Task: estimate the ML-DFT-r2SCAN result for CaScHf3N5 in C2/m, No. 12.
Answer: ħω_p 5.07 eV

Task: estimate the ML-DFT-r2SCAN result for Sc2TcPd in Fm-3m.
Answer: shear modulus 52 GPa